Provenance: each value below was estimated by a machine-learned model emulating the named method, and none was calculated or measured. Some random noise has been added.

Note on the C adatom trapped at a vacancy on the W sublattice in monolayer WS2: neutral binding energy (referenced to the two isolated neutral defects, positive if pairing is favoured) with ML-HSE06 is about 1.9 eV.
In the ML-r2SCAN+rVV10 description of Pd(111) deposited over an amount of C equivalent to 0.86 ML on Ta2C(01-12) (anti-CdI2 structure) (remark: this method has passed no lab check, and failed one on pairs that react), the relaxed adhesion energy (work per area to split the interface, minimized over which surface keeps the impurity) is 2.9 J/m2.
Density functional theory with ML-HSE06 puts the pair stabilization energy (energy saved by combining two neutral defects into a neutral complex) for a pair of adjacent defects in Ge comprising Ag at an interstitial site and the Br_Ge substitutional defect at 2.04 eV.
Checked the ML-HSE06 neutral complex binding energy for the first-neighbour pair formed by N substituting for O and one Cd atom in place of a host Al atom in Al2O3 (R-3c) and got 0.3 eV.
For the interfacial dopant segregation energy of amorphous Y0.6B0.4O1.5 on Si(001) with Se on a host lattice site at the interface (remark: an idealized interface; a learned potential made the glass), ML-r2SCAN yields about -1.67 eV.
Within the ML-r2SCAN approximation, the bulk-to-interface transfer energy (dopant energy at the best interface site minus that in the semiconductor) for the amorphous Sc0.8Y0.2O1.5/Si(001) interface with a single F interstitial (remark: an idealized interface; a learned potential made the glass) takes the value -3.4 eV.
What does ML-r2SCAN give for the work of separation (relaxed, with the impurity staying on whichever surface gives the lower energy) of Au(001) bonded to SnO2(100) (rutile structure) with C at a dose of 2.2e14 cm^-2 in between (remark: not checked against measurements)? about 0.1 J/m².
For the Mo3Ga/Si(110) interface with an interstitial B atom (remark: an idealized interface), ML-r2SCAN gives the minimum segregation energy (interface minus semiconductor interior, at the most favourable site) as -3.6 eV.
Property: interface segregation energy (referenced to the dopant inside the semiconductor, negative if the best interface site attracts it); system: B substituting for Ge at the plane of contact between NiAs2 (relaxed from COD 9012572) and Ge(001) (remark: an idealized interface); ML-r2SCAN value: -0.2 eV.
For the N-on-Si substitution at the interface of Si(110) with an overlayer of Nb3Rh (remark: an idealized interface), the segregation energy (best interface site versus semiconductor bulk, negative values favour pile-up) at the ML-r2SCAN level of theory is about -4.0 eV.
Question: For the P-on-Ge substitution and a single vanadium atom replacing Ge side by side in germanium, what is the neutral binding energy (referenced to the two isolated neutral defects, positive if pairing is favoured) in ML-HSE06? Answer: 1.5 eV.
